Within ML-r²SCAN+rVV10, glassy Ge9Sb7Zr84 (remark: a learned potential made the glass) is found to have a modulus of elasticity of 84 GPa. 68.2SiO2–11.7La2O3–20.1BaO glass (mol%) was studied in ML-r²SCAN+rVV10 (remark: a learned potential made the glass), where its modulus of elasticity equals 63 GPa. amorphous Al69Si25In6 oxide was studied in ML-r²SCAN+rVV10 (remark: a learned potential made the glass), where its modulus of elasticity equals 127 GPa. amorphous Te11Se89 was studied in ML-r²SCAN+rVV10 (remark: a learned potential made the glass), where its modulus of elasticity equals 13 GPa. Si0.73La0.2Ge0.07O1.382N0.345 glass was studied in ML-r²SCAN+rVV10 (remark: a learned potential made the glass), where its modulus of elasticity equals 89 GPa. 51SiO2–38TiO2–11HfO2 glass (mol%) was studied in ML-r²SCAN+rVV10 (remark: a learned potential made the glass), where its modulus of elasticity equals 77 GPa. Ge19P17Te35S29 glass was studied in ML-r²SCAN+rVV10 (remark: a learned potential made the glass), where its modulus of elasticity equals 20 GPa. Hf0.68La0.32O0.882N0.639 glass was studied in ML-r²SCAN+rVV10 (remark: a learned potential made the glass), where its modulus of elasticity equals 120 GPa.